Crystal  Method  Remark  Work of separation [J/m²]
film of CsCl-type NdCd (100) on tetragonal InGaP2 (100) [zincblende (110)]  ML-r2SCAN+rVV10  this method failed a lab check  2.38
film of monoclinic ZrSe3 (001) on orthorhombic YAlO3 (001)  ML-r2SCAN+rVV10  this method failed a lab check  0.41
F-43m HoAuSn(110) on F-43m AlAs(110)  ML-r2SCAN+rVV10  this method failed a lab check  1.37
film of cubic AuZn (110) on cubic RbCaF3 (100)  ML-r2SCAN+rVV10  this method failed a lab check  0.55